Surrogate-model predictions

formula, theory, remark, ideal work of separation [J m-2]
cubic CuI (111)B with a trigonal La2O2Se (0001) overlayer, ML-predicted r2SCAN+rVV10, -, 0.54
hexagonal BaAgSb (10-10) with a cubic BeSe (110) overlayer, ML-predicted r2SCAN+rVV10, -, 0.52
L12 NbIr3 (110) with a tetragonal WB (001) overlayer, ML-predicted r2SCAN+rVV10, -, 5.35
cubic V3Sb (111) with an orthorhombic Ag3Sn (100) overlayer, ML-predicted r2SCAN+rVV10, -, 2.61
cubic Si (110) with a tetragonal CdZnTe2 (100) [zincblende (110)] overlayer, ML-predicted r2SCAN+rVV10, -, 1.29
Pm-3m Ca3SnO(100) on I4/mmm Ba2PbO4(001), ML-predicted r2SCAN+rVV10, -, 1.23
R-3m RbNdSe2(10-11) on Cmcm SnSe(010), ML-predicted r2SCAN+rVV10, -, 0.26
rhombohedral KNdTe2 (0001) with a rhombohedral RbHoS2 (11-20) overlayer, ML-predicted r2SCAN+rVV10, -, 0.4
cubic Cs2TeBr6 (111) with a 1T-PtTe2 (0001) overlayer, ML-predicted r2SCAN+rVV10, this method failed a lab check: work of separation, 0.27
L12 NbIr3 (111) with a fcc Pt (100) overlayer, ML-predicted r2SCAN+rVV10, -, 5.04
rhombohedral BiI3 (0001) with a hexagonal Ru7B3 (0001) overlayer, ML-predicted r2SCAN+rVV10, this method failed a lab check: work of separation, 1.34
hexagonal Nb2AlC (0001) with a tetragonal FePt (101) overlayer, ML-predicted r2SCAN+rVV10, -, 4.98
Nb (110) on FeB-type ZrSi (210), ML-predicted r2SCAN+rVV10, "this method has passed no lab check, and failed one on pairs that react", 3.58
cubic CuCl (110) with a tetragonal Hf5Te4 (100) overlayer, ML-predicted r2SCAN+rVV10, this method failed a lab check: work of separation, 1.08
α-B6O (10-11) with an orthorhombic Ca3VN3 (001) overlayer, ML-predicted r2SCAN+rVV10, -, 3
P-6m2 LiPd(0001) on Pmc21 AlGaN2(110) [wurtzite (10-10)], ML-predicted r2SCAN+rVV10, this method failed a lab check: work of separation, 2
cubic Ag2O (110) with an orthorhombic Ca3GeO (121) overlayer, ML-predicted r2SCAN+rVV10, -, 3.13
monoclinic BiO2 (111) with a SiO2 (110) [I-42d] overlayer, ML-predicted r2SCAN+rVV10, -, 2.11
Pm-3m SrTl(111) on Cmc21 Ge2ON2(110), ML-predicted r2SCAN+rVV10, this method failed a lab check: work of separation, 2.69
P4/mcc TaTe4(110) on Pbcn W2C(101), ML-predicted r2SCAN+rVV10, -, 2.32
Pd (001) on molybdite-type MoO3 (100), ML-predicted r2SCAN+rVV10, this method failed a lab check: a work of adhesion's change between two substrates, 0.98
Ru (0001) on Ti-terminated 211 MAX-type Ti2GaC (0001), ML-predicted r2SCAN+rVV10, "this method has passed no lab check, and failed one on pairs that react", 5.63
W(110) on NbSi2(11−21) (C40 structure), ML-predicted r2SCAN+rVV10, "this method has passed no lab check, and failed one on pairs that react", 4.62
monoclinic TaSe3 (001) with a tetragonal Nb3Si2 (100) overlayer, ML-predicted r2SCAN+rVV10, -, 2.77
Fm-3m CoSi2(111) on Fm-3m Rh(111), ML-predicted r2SCAN+rVV10, -, 4.51
fluorite ThO2 (110) with an orthorhombic Na2S5 (110) overlayer, ML-predicted r2SCAN+rVV10, -, 0.61
P4/mbm Hf3Ge2(111) on Fm-3m LiBr(100), ML-predicted r2SCAN+rVV10, this method failed a lab check: work of separation, 0.61
AgMg (110) on Ca-terminated orthorhombic perovskite-type CaTiO3 (010), ML-predicted r2SCAN+rVV10, this method failed a lab check: a work of adhesion's change between two substrates, 0.95
orthorhombic BaPbO3 (110) with a hexagonal AlN (10-10) overlayer, ML-predicted r2SCAN+rVV10, -, 2.13
tetragonal TaO2 (101) with a fcc Pt (111) overlayer, ML-predicted r2SCAN+rVV10, -, 3.7
B2 VTc (110) with a cubic Fe3O4 (100) overlayer, ML-predicted r2SCAN+rVV10, -, 2.77
cubic CdTe (110) with a cubic V3Ge (110) overlayer, ML-predicted r2SCAN+rVV10, this method failed a lab check: work of separation, 2.35